Estimated by a model fitted to DFT

estimated r2SCAN+rVV10 predicts that orthorhombic SrGd2O4 (100)/trigonal La2O2S (0001) has an ideal work of separation (W_sep) of 0.71 J/m².

estimated r2SCAN+rVV10 predicts that L12 VRh3 (110)/PbFCl-type LaSF (001) (remark: this method failed a lab check: work of separation) has an ideal work of separation (W_sep) of 1.97 J/m².

estimated r2SCAN+rVV10 gives orthorhombic V6Si5 (010)/hexagonal Ti (10-10) an ideal work of separation (W_sep) of 4.81 J/m².

estimated r2SCAN+rVV10 gives perovskite YScO3 (100)/rutile CoF2 (100) an ideal work of separation (W_sep) of 1.74 J/m².

estimated r2SCAN+rVV10 predicts that tetragonal TiAl3 (101)/hexagonal ZnS (10-10) (remark: this method failed a lab check: work of separation) has an ideal work of separation (W_sep) of 1.58 J/m².

estimated r2SCAN+rVV10 predicts that tetragonal Ni3P (110)/hexagonal LaZn5 (10-10) has an ideal work of separation (W_sep) of 2.62 J/m².

estimated r2SCAN+rVV10 predicts that P-6m2 NbN(10-12) on I-43d Y2C3(100) has an ideal work of separation (W_sep) of 3.63 J/m².

estimated r2SCAN+rVV10 predicts that Sc (0001)/scheelite-type PbWO4 (001) (remark: this method failed a lab check: a work of adhesion's change between two substrates) has a separation work of 2.69 J/m².

estimated r2SCAN+rVV10 predicts that Pt(001) on Sn-ended Zr2SnC(0001) (211 MAX structure) (remark: this method has passed no lab check, and failed one on pairs that react) has a separation work of 4.18 J/m².

estimated r2SCAN+rVV10 gives Pnma CoB(001) on C2/c Ta6S(10-1) an ideal work of separation (W_sep) of 4.55 J/m².

estimated r2SCAN+rVV10 gives WC-type MoP (10-11)/fcc Ag (111) an ideal work of separation (W_sep) of 2.39 J/m².

estimated r2SCAN+rVV10 gives hexagonal TiSe (10-10)/cubic Nb3Al2C (100) an ideal work of separation (W_sep) of 2.47 J/m².

estimated r2SCAN+rVV10 gives orthorhombic Nb2B3 (010)/tetragonal YB4 (001) an ideal work of separation (W_sep) of 4.8 J/m².

estimated r2SCAN+rVV10 predicts that orthorhombic CaAg (001)/B2 HoMg (110) has an ideal work of separation (W_sep) of 1.56 J/m².

estimated r2SCAN+rVV10 gives MAX-phase V2GaC (0001)/cubic V3Ge (111) an ideal work of separation (W_sep) of 4.7 J/m².

estimated r2SCAN+rVV10 predicts that cubic DyH2 (111)/rhombohedral Tl2O (0001) (remark: this method failed a lab check: work of separation) has an ideal work of separation (W_sep) of 0.84 J/m².

estimated r2SCAN+rVV10 predicts that cubic La (111)/rocksaline MgMoN2 (0001) (remark: this method failed a lab check: work of separation) has an ideal work of separation (W_sep) of 2.28 J/m².

estimated r2SCAN+rVV10 predicts that tetragonal V5Si3 (101)/hexagonal SrPd5 (11-21) has an ideal work of separation (W_sep) of 4.23 J/m².

estimated r2SCAN+rVV10 predicts that delafossite PtCoO2 (0001)/orthorhombic BaCu2Se2 (001) (remark: this method failed a lab check: work of separation) has an ideal work of separation (W_sep) of 3.28 J/m².

estimated r2SCAN+rVV10 predicts that cubic LaRu2 (111)/orthorhombic BaPd (010) has an ideal work of separation (W_sep) of 1.49 J/m².

estimated r2SCAN+rVV10 predicts that hexagonal NbSi2 (0001)/hexagonal TaS2 (0001) has an ideal work of separation (W_sep) of 1.45 J/m².

estimated r2SCAN+rVV10 predicts that hexagonal SrAg5 (11-21)/orthorhombic HfSi (210) has an ideal work of separation (W_sep) of 1.92 J/m².

estimated r2SCAN+rVV10 predicts that rhombohedral PrAlO3 (0001)/orthorhombic Sr2Ge (100) has an ideal work of separation (W_sep) of 1.14 J/m².

estimated r2SCAN+rVV10 predicts that tetragonal SrMoO4 (101)/tetragonal BiOCl (001) has an ideal work of separation (W_sep) of 0.26 J/m².